compound	theory	result
In0.0625Al0.8125Ga0.125N/Al0.5Ga0.5N on GaN(0001)	ML-HSE06 with spin–orbit coupling	predicted bandgap of In0.0625Al0.8125Ga0.125N 4.5 eV
GaAs0.625P0.375/In0.5Al0.5As0.625Sb0.375 on InP(001)	ML-HSE06 with spin–orbit coupling	predicted bandgap of GaAs0.625P0.375 0.8 eV
InAs0.6875P0.25Sb0.0625/GaSb, strained to In0.5Al0.5As (001)	ML-HSE06 with spin–orbit coupling	predicted bandgap of InAs0.6875P0.25Sb0.0625 0.42 eV
In0.5Ga0.5As/ZnS0.5Te0.5 on AlAs0.25P0.75(001)	ML-HSE06 with spin–orbit coupling	predicted bandgap of In0.5Ga0.5As 0.8 eV
Al0.6875Ga0.3125N/In0.125Al0.875N, strained to ZnO (0001)	ML-HSE06 with spin–orbit coupling	predicted bandgap of Al0.6875Ga0.3125N 4.0 eV
In0.1875Al0.0625Ga0.75As/GaAs0.8125P0.1875, strained to GaAs (001)	ML-HSE06 with spin–orbit coupling	predicted bandgap of In0.1875Al0.0625Ga0.75As 1.1 eV
CdS0.8125Te0.1875/In0.5Al0.5As0.875P0.125, strained to In0.375Al0.625As (110)	ML-HSE06 with spin–orbit coupling	predicted bandgap of CdS0.8125Te0.1875 1.5 eV
In0.0625Al0.125Ga0.8125As0.75P0.25/AlAs0.25P0.75 on InP(001)	ML-HSE06 with spin–orbit coupling	predicted bandgap of In0.0625Al0.125Ga0.8125As0.75P0.25 0.9 eV
Ge/In0.375Al0.5Ga0.125As, strained to Ge (110)	ML-HSE06 with spin–orbit coupling	predicted bandgap of Ge 0.7 eV
Al0.125Ga0.875Sb/AlSb, strained to CdS0.1875Se0.8125 (110)	ML-HSE06 with spin–orbit coupling	predicted bandgap of Al0.125Ga0.875Sb 0.7 eV
GaAs0.5625Sb0.4375/Al0.0625Ga0.9375P, strained to GaAs0.5625P0.4375 (001)	ML-HSE06 with spin–orbit coupling	predicted bandgap of GaAs0.5625Sb0.4375 0.8 eV
Zn0.5Cd0.5S/Al0.0625Ga0.9375As0.75Sb0.25, strained to GaAs (001)	ML-HSE06 with spin–orbit coupling	predicted bandgap of Zn0.5Cd0.5S 2.5 eV